Surrogate-model predictions

estimated r2SCAN+rVV10 gives Fd-3m LaNi2(111) on I4/mmm TiAl3(001) a work of separation of 2.59 J m-2.
estimated r2SCAN+rVV10 predicts that the MoO2(100) [P4_2/mnm]/TiAl3(101) [I4/mmm] interface has a work of separation of 2.88 J m-2.